At the ML-r2SCAN and r2SCAN+rVV10 level, Sr2Zn12Sn3Se17S4 (I4) shows a static dielectric constant ε0 of 14.3.
According to ML-r2SCAN meta-GGA, the (001) surface of K2(OH)Br (P21/m) has a valence band maximum below the vacuum level of 5.30 eV.
According to ML-HSE06 hybrid DFT, Sb on Ge's site in Ge2SiO6 (C2/c) (remark: further charges may be stable) has a trap level Et − Ev (-1/0) of 3.67 eV.
At the ML-r2SCAN+rVV10 with HSE06 band edges level, Ti2AlC(0001)/CuScS2(11-20) (remark: this method failed a lab check) shows a Schottky barrier to the conduction band of 0.35 eV.
According to ML-r2SCAN, quasi-harmonic to first order, Be4P6N12S (I-43m, cubic) has an αV/3 at 300 K (r2SCAN) of 2.6 ppm/°C.
At the ML-r2SCAN with HSE06 band edges level, the ditantalum boride/4H-SiC(000-1) interface (remark: this method failed a lab check) shows a Schottky barrier to the conduction band of 1.28 eV.
At the ML-HSE06 with spin–orbit coupling level, the InxGa1−xP (x = 0.375)–cadmium sulfide heterointerface on GaAs(110) (remark: this method failed a lab check) shows a conduction band step from In0.375Ga0.625P to CdS of -0.68 eV.
According to ML-r2SCAN, quasi-harmonic to first order, BiZn15Sb2 (Cmcm, orthorhombic) has an αV/3 at 300 K (r2SCAN) of 23.8 ppm/°C.
At the ML-r2SCAN, from the Fermi surface level, ScCaGe2 (Cmcm, orthorhombic) shows a ⟨ħω_p⟩ of 2.99 eV.
According to ML-r2SCAN meta-GGA, Cu2Li4AsPSe4S4 (I-4, tetragonal) has a B0 of 40.5 GPa.
According to ML-DD-RSH-CAM, O vacancy in Ra8Sb4O17 (Cm) (remark: further charges may be stable) has a trap level Et − Ev (0/+1) of 1.99 eV.
At the ML-r2SCAN meta-GGA level, the strontium/AlGaAs2(001) interface shows an interfacial energy of -2.31 J/m2.
At the ML-DFT-LDA level, Pb2Bi2SnAg2Tl4 (P3m1, trigonal) shows a formation energy of 0.03 eV per atom.
According to ML-HSE06 hybrid DFT, VPO5 (P21/m) has a high-frequency dielectric constant ε∞ of 4.01.
According to ML-r2SCAN+rVV10, F-43m SiGe(110) on Fd-3m ZnGa2O4(100), fit 2 (remark: this method failed a lab check) has a work of separation W_sep of 2.48 J/m2.
At the ML-HSE06 hybrid DFT level, B on Te's site in Cd2TeSe (P-4m2) (remark: further charges may be stable) shows a trap level Et − Ev (0/+1) of 0.23 eV.
At the ML-r2SCAN meta-GGA level, TiZr3LuCa4O14 (P-1, triclinic) shows a formation energy of -3.44 eV per atom.
According to an ML model of the study of a defect (r2SCAN, against HSE06's band edges), a H interstitial defect (H_i) in Al2AsP (P-4m2, tetragonal) (remark: further charges may be stable) has an E_f(defect) at EF = (EV + EC)/2 for the most favorable chemical potentials of 1.87 eV.
At the ML-r2SCAN meta-GGA level, ZrHg2GeO6 (P4bm) shows an isotropic average of the lattice thermal conductivity tensor at 300 K without isotopic disorder (phonon Boltzmann equation, r2SCAN meta-GGA) of 2.85 W/mK.
According to ML-r2SCAN meta-GGA, a-Ti0.54Si0.46O1.405N0.396 (remark: a learned potential made the glass) has a predicted Eg including tail states of 2.07 eV.
At the ML-r2SCAN+U level, Gd4Al2O9 (P21/c) shows a B0 of 133 GPa.
According to ML-HSE06 hybrid DFT, a Te atom occupying a P lattice site (Te_P) in Ba3BO3P (P6_3/mmc, hexagonal) (remark: further charges may be stable) has a trap level Et − Ev (-1/0) of 2.37 eV.
At the ML-r2SCAN meta-GGA level, PdMo2CuO6 (R3, rhombohedral) shows a Drude plasma frequency of 1.22 eV.
At the ML-HSE06 hybrid DFT level, the (010) surface of Fe2NiUSe6 (P21/c) (from the bulk band edges) shows a valence band maximum below the vacuum level of 5.88 eV.